A machine-learned model estimated all of the following values to approximate the stated functional; they are not calculations or measurements. Some random noise has been added.

For Nb-terminated NbB2(0001) covered first with a sheet density of 8.6e14 H atoms per cm² and then with Be(0001) (remark: not checked against measurements), ML-r²SCAN gives the work of separation as 2.5 J m-2.
In the case of an overlayer of Sn(100) on ZnWO4(010) with a sheet density of 4.4e14 Cr atoms per cm² at the buried interface (remark: this method failed a lab check: a work of adhesion's change between two substrates), the work of separation (relaxed, with the impurity staying on whichever surface gives the lower energy) from ML-r2SCAN+rVV10 is about 0.7 J m-2.
ML-r²SCAN relaxed film-substrate work of separation for the Os(0001)/PbF2(110) interface after the addition of B at an areal density of 11.2 nm^-2 (remark: not checked against measurements): about 1.5 J m-2.
Method: ML-r2SCAN+rVV10; property: relaxed work of adhesion; structure: the Pd(001)/W-terminated W2B(001) interface with 1.3e15 N atoms per square centimetre (remark: this method has passed no lab check, and failed one on pairs that react); value: about 2.30 J m-2.
For the Ag(001)/SnO2(101) interface with C impurities at 1.3e15 cm⁻² (remark: this method failed a lab check: a work of adhesion's change between two substrates), the ML-r2SCAN+rVV10 relaxed separation work is about 0.5 J m-2.
Result for Ni(111) on N-terminated ε-TaN-type TaN(11-21) with an amount of C equivalent to 0.55 ML trapped beneath the film (remark: this method has passed no lab check, and failed one on pairs that react), ML-r2SCAN+rVV10 level, relaxed interfacial work of separation: 2.3 J m-2.
Q: What is the ML-r²SCAN relaxed separation work (lower of the values for leaving the impurity on the film or on the substrate) for the Au(111)/YVO4(100) boundary decorated with 7.9e14 atoms/cm² of S (remark: not checked against measurements)? A: about 0.0 J m-2.
Question: For a layer of Ba(110) on a substrate of Sc2O3(110) with 1.12 ML of C sandwiched between them (remark: not checked against measurements), what is the relaxed film-substrate work of separation in ML-r²SCAN? Answer: 0.40 J m-2.
The entry for a film of Cu(001) on TaSi2(0001) with O impurities at 9.3e14 cm⁻² at the interface (remark: not checked against measurements) records the ML-r²SCAN film-substrate work of separation (including relaxation, with the impurity remaining on the surface where it is more stable) as 0.8 J m-2.
For the work of adhesion (energy per area to part the interface into relaxed surfaces, leaving the impurity where the energy is lower) of baddeleyite-type ZrO2(-111) coated with Co(0001), with an amount of Cr equivalent to 0.71 ML at the boundary (remark: not checked against measurements), ML-r²SCAN yields about 2.1 J m-2.
Going by ML-r²SCAN, the relaxed work of separation (impurity left on the energetically preferred surface) for the TiAl(101)/Hf-terminated SrHfO3(101) boundary decorated with S at a coverage of 0.40 ML (remark: not checked against measurements) should be 0.5 J m-2.
Note that the ML-r²SCAN relaxed separation work (lower of the values for leaving the impurity on the film or on the substrate) for the Fe(110)-on-Pd-terminated PdCoO2(0001) interface carrying Cl at 3/4 monolayer coverage (remark: not checked against measurements) is 2.0 J m-2.
For the Cu(111)/AlF3(01-12) junction incorporating 6.9e14 B atoms per square centimetre (remark: not checked against measurements), we find the ML-r²SCAN film-substrate work of separation (including relaxation, with the impurity remaining on the surface where it is more stable) to be 0.14 J m-2.
